Predictions of a model fitted to DFT for real and hypothetical materials

- BaAsS2 (space group P21/c), (100) surface: ML-r2SCAN+rVV10 surface energy 0.43 J/m2
- La2MnAgN (space group No. 123): ML-r2SCAN+rVV10 formation energy -0.73 eV/atom
- non-crystalline GaTeSe (atomic ratio Ga:Te:Se = 37:30:33): ML-r2SCAN+D3 (remark: a learned potential made the glass) formation energy -0.38 eV/atom
- Y2Ta4Be2Si2Ge (space group No. 194): ML-r²SCAN formation energy -0.53 eV/atom
- Ta5Pt4 (space group No. 139): ML-r²SCAN bulk modulus 253 GPa
- Mn3FeGe3 (space group No. 6): ML-r²SCAN plasma frequency 3.04 eV
- Lu(TeO3)Br (space group No. 14): ML-r2SCAN+rVV10 (remark: without LO-TO splitting) highest zone-center phonon 787 cm-1
- amorphous Se oxynitride with 28% N: ML-r2SCAN with HSE06's shift (remark: a learned potential made the glass; this method failed a lab check) predicted Tauc gap 3.29 eV
- YMnRe3H (space group No. 191), (10-10) face: ML-RPBE adsorption energy of OH by RPBE -1.60 eV
- Zr5Fe4Zn (space group No. 123): ML-r²SCAN plasma frequency 3.18 eV
- non-crystalline GeSiTeSe (atomic ratio Ge:Si:Te:Se = 17:12:8:63): ML-r2SCAN with HSE06's shift (remark: a learned potential made the glass; this method failed a lab check) predicted Tauc gap 1.52 eV
- Pb5Zr3Sn2O15 (space group No. 8): ML-HSE electronic permittivity 5.11
- Cr(110) on GeO2(0001) (quartz structure): ML-r2SCAN+rVV10 with HSE06 band edges electron barrier 0.93 eV
- orthorhombic SrV2O6(001)/PrLuO3(100) [Pnma] heterostructure: ML-r2SCAN+rVV10 with HSE06 band edges (remark: 4f levels left out) valence offset (film less substrate) -1.01 eV
- LaIr3Ge2 (space group No. 191): ML-r²SCAN bulk modulus 195 GPa
- Tl5AtCl4 (space group No. 12): ML-r2SCAN+rVV10 hole mass 0.47 m_e
- non-crystalline GaGeS (atomic ratio Ga:Ge:S = 14:6:80): ML-r2SCAN+D3 (remark: a learned potential made the glass) formation energy -0.19 eV/atom
- non-crystalline SnGeTeSe (atomic ratio Sn:Ge:Te:Se = 13:13:62:12): ML-r2SCAN with HSE06's shift (remark: a learned potential made the glass; this method failed a lab check) predicted Tauc gap 0.44 eV
- rhombohedral FeBO3(0001)/palmierite-type Sr3V2O8(01-12) heterostructure: ML-r2SCAN+rVV10 with HSE06 band edges valence offset (film less substrate) -0.45 eV
- TiVAt6 (space group No. 162): ML-r2SCAN+rVV10 bulk modulus 14.4 GPa
- SiO2/HfO2 (amorphous, oxide dipole layer with Yb/Zr = 50/50): ML-r²SCAN (remark: a learned potential made the glass; this method failed a lab check; the HfO2 is largely crystalline) threshold shift -0.148 V
- BaSi6 on 3C-SiC(110): ML-r²SCAN interface energy 1.48 J/m²
- Cu3Nb7O19 (space group No. 176): ML-r2SCANh predicted band gap 1.75 eV
- PrTeCl (space group No. 2): ML-r2SCAN+rVV10 hole mass 0.69 m_e
- Hf4Sc6GaO4 (space group No. 25): ML-r²SCAN plasma energy in r2SCAN 2.44 eV
- RhPtSb2 (space group No. 216): ML-r²SCAN bulk modulus 144 GPa
- Cu(111) coating on Si-terminated RuSi(111): ML-r2SCAN+rVV10 (remark: this method failed a lab check) work of separation 2.96 J/m²
- CaLu2ZrTeS5 (space group No. 8): ML-r²SCAN predicted band gap 1.26 eV
- PdAu3Co (space group No. 63): ML-r²SCAN bulk modulus 159 GPa
- W (space group Im-3m), dilute Ru solute: ML-r²SCAN heat of solution from its element 0.86 eV
- tetragonal Ba2CaWO6(112)/cubic KMgF3(100): ML-r2SCAN+rVV10 (remark: this method failed a lab check) work of separation 1.12 J/m²
- junction between Zn0.1875Mg0.8125Se0.625Te0.375 and GaAs0.3125Sb0.6875 (substrate: In0.25Al0.75Sb(001)): ML-HSE06 + spin-orbit coupling (remark: this method failed a lab check) electron barrier from the first layer into the second -0.80 eV